# Approximate values from a learned model for known or invented materials

| crystal | symmetry | method | remark | estimated band gap [eV] |
|---|---|---|---|---|
| Cs2CuScCl6 | Fm-3m | ML-HSE06 hybrid DFT | - | 3.8 |
| C$_9$H$_9$N$_3$O$_6$ | P$\bar{1}$ | ML-HSE06 hybrid DFT | - | 4.0 |
| SrK$_2$F$_4$ | I4/mmm | ML-HSE06 hybrid DFT | - | 7.8 |
| Cu$_2$TlCaKF$_{10}$ | P1 | ML-HSE06 hybrid DFT | - | 4.2 |
| UBr₃Cl | C2/m | ML-HSE06 hybrid DFT | - | 2.7 |
| Ga$_2$Ca$_3$As$_2$S$_2$ | R$\bar{3}$m | ML-HSE06 hybrid DFT | - | 1.2 |
| scandium tantalum rhodium antimonide (ScTaRh₂Sb₂) | Pmn2₁ | ML-HSE06 hybrid DFT | - | 1.2 |
| Zr3GeSb2Se18 | R3m | ML-HSE06 hybrid DFT | - | 0.5 |
| Ni$_3$Zn$_9$Sm$_4$P$_{12}$ | Pm | an ML model of an optimally tuned hybrid with spin-orbit coupling | 4f levels left out | 0.4 |
| Si$_2$GaTe | R$\bar{3}$m | ML-HSE06 hybrid DFT | - | 0.4 |
| ZrAu$_2$Cs$_2$Te$_4$ | C222 | ML-HSE06 hybrid DFT | - | 1.8 |
| ScMnBaO$_6$ | P312 | ML-HSE06 hybrid DFT | - | 1.1 |
| Cu$_3$UHfK$_2$S$_6$ | Pnma | ML-HSE06 hybrid DFT | - | 1.5 |
| Pd$_3$P$_2$Se$_6$S$_2$ | P$\bar{3}$m1 | ML-HSE06 hybrid DFT | - | 2.1 |
| MnCa$_2$N$_3$ | C2/c | ML-HSE06 hybrid DFT | - | 1.6 |
| Li3Sr2UO6 | C2/m | ML-HSE06 hybrid DFT | - | 3.9 |
| InBiTe | Pnma | ML-G0W0 with spin-orbit coupling | - | 0.7 |
| SnLa$_2$Te | Aem2 | ML-HSE06 hybrid DFT | - | 0.0 |
| ordered Cd$_{0.5}$Zn$_{0.5}$S$_2$ | P2$_1$/c | ML-GW (G0W0 from HSE06) | - | 2.9 |
| Al$_2$TlRbBr$_8$ | R$\bar{3}$ | ML-HSE06 hybrid DFT | - | 5.2 |
| Ta$_{15}$Zn$_{32}$BiO$_{72}$ | P3 | ML-HSE06 hybrid DFT | - | 3.6 |
| LuLiCl$_4$ | P$\bar{1}$ | ML-HSE06 hybrid DFT | - | 6.1 |
| Ni$_{11}$Ga$_2$Ti | P$\bar{6}$2m | ML-HSE06 hybrid DFT | - | 0.0 |
| Mg$_3$K$_2$H$_8$ | Cmmm | ML-HSE06 hybrid DFT | - | 4.1 |